Calculated results with some random noise added

approximate HSE06 run on diamond cubic elemental silicon, Va_Si–B_Si center finished: E_b (> 0 is attractive) for Fermi energy at the valence band edge = 1.11 eV
approximate HSE06 run on monoclinic HfO2 (P21/c), La on Hf's site next to a vacancy of O finished: E_b (> 0 is attractive) for La_Hf[0] + Va_O[2+] → (La_Hf-Va_O)[2+] = 0.4 eV